A fitted model's guesses for materials that may not exist.

- Mg4HfTi3O12 (I4mm), Mg migration by the interstitial mechanism, charge: 2, path: the easiest: ML-r2SCAN on a learned potential's paths migration barrier Em 1.0 eV
- Bi2La4O9 (P1, #1), interstitial bismuth diffusion, ion charge: 2, path: the easiest: ML-r2SCAN on a learned potential's paths migration barrier Em 0.8 eV
- Nb2PbO6 (Pnma, #62), oxygen vacancy migration, ion charge: -2, path: the easiest: ML-HSE06 on a learned potential's paths migration barrier Em 0.7 eV
- KNa3GeNb2TeO12 (R3, #146), oxygen vacancy migration, ion charge: -2, path: the easiest: ML-r2SCAN on a learned potential's paths migration barrier Em 1.0 eV